Machine-learning estimates, not calculations

crystal & method & remark & work of separation [J/m²] \\
\hline
Fm-3m calcium (100) deposited on Pm-3m BaMoO$_3$ (100) & ML-predicted r²SCAN+rVV10 & - & 2.9 \\
F-43m CuBr(100) on Fm-3m CaO(100) & ML-predicted r²SCAN+rVV10 & - & 0.71 \\
iron (110) coating on Ti-terminated titanium aluminum carbide 312 (0001) & ML-predicted r²SCAN+rVV10 & this method has passed no lab check, and failed one on pairs that react & 4.66 \\
I-42m V$_3$S (110) deposited on I-42d copper indium diselenide (110) & ML-predicted r²SCAN+rVV10 & this method failed a lab check: work of separation & 1.49 \\
Fm-3m platinum (110) deposited on I4/mmm Ba$_2$ZnN$_2$ (101) & ML-predicted r²SCAN+rVV10 & this method failed a lab check: work of separation & 2.09 \\
Cmcm YGe (010) deposited on I4$_1$/amd dimolybdenum nitride (100) & ML-predicted r²SCAN+rVV10 & - & 3.14 \\
Pm-3m TiRu (110) deposited on P6$_3$/mmc BaAgP (10-12) & ML-predicted r²SCAN+rVV10 & this method failed a lab check: work of separation & 2.23 \\
Fm-3m cobalt disilicide (110) deposited on F-43m TaRuSb (110) & ML-predicted r²SCAN+rVV10 & this method failed a lab check: work of separation & 3.36 \\